Wherever a method is named below, the value is a machine-learned estimate of what it would give, not a calculation or measurement. Some random noise has been added.

The ML-r2SCAN separation energy per unit area (after relaxation, impurity kept on the side that minimizes the energy) for N-ended ε-Fe2N-type Ta2N(0001) coated with K(110), with 11.6 atoms/nm² of Zr at the boundary (remark: not checked against measurements) is 0.7 J/m2.
Our ML-HSE06 estimate of the pair binding energy (neutral charge states, negative if unbound) for a single Zn interstitial with a substitutional Be atom as its nearest neighbour in germanium is 2.0 eV.
Note on a layer of Pt(111) on a substrate of ZrO2(001) (tetragonal zirconia structure) with a sheet density of 7.7e14 Zr atoms per cm² sandwiched between them (remark: not checked against measurements): relaxed work of adhesion with ML-r2SCAN is 1.83 J/m2.
The entry for a single Cl interstitial and Mn at an interstitial site on neighbouring sites in Ge (Fd-3m) records the ML-HSE06 neutral-state binding energy as 0.7 eV.
For the Sn(100)/CuAl2-type Ni2B(101) boundary decorated with 7.5e14 atoms/cm² of Cl (remark: not checked against measurements), the relaxed adhesion energy (work per area to split the interface, minimized over which surface keeps the impurity) expected from ML-r2SCAN is about 0.3 J/m².
In this work, the defect-defect binding energy for substitutional Ca on the Al site paired with substitutional As on the O site at nearest-neighbour distance in θ-Al2O3 (remark: all defects neutral) at the ML-HSE06 level is 0.91 eV.
Based on ML-r2SCAN, the interfacial segregation energy (energy at the preferred interface site, taking the semiconductor interior as zero) for B on a host lattice site at the buried interface of Ti2In5-covered Si(111) (remark: an idealized interface) is estimated at -1.1 eV.
With the ML-r2SCAN+rVV10 functional, the work of adhesion (energy per area to part the interface into relaxed surfaces, leaving the impurity where the energy is lower) for Pd(001)/TaN-ended TaN(10-11) (tungsten carbide structure) with 1 ML of O between film and substrate (remark: this method has passed no lab check, and failed one on pairs that react) works out to 0.8 J/m².
In this work, the segregation energy (dopant energy at the best interface site minus that inside the semiconductor) for an interface between ScRh3 and Si(110) containing Se on a host lattice site (remark: an idealized interface) at the ML-r2SCAN level is -2.5 eV.
Entry for the Cu(001)/TaN(001) (rock salt structure) stack with an amount of Mn equivalent to 1/2 ML between the layers (remark: not checked against measurements): ML-r2SCAN interfacial work of separation = about 3.2 J/m2.
What does ML-r2SCAN give for the interfacial work of separation (both surfaces relaxed, impurity retained by the one that binds it more strongly) of a layer of Cu(111) on a substrate of TiSi-ended Mn5Si3-type Ti5Si3(0001) with 6.3 atoms/nm² of Cl sandwiched between them (remark: not checked against measurements)? about 0.3 J/m².
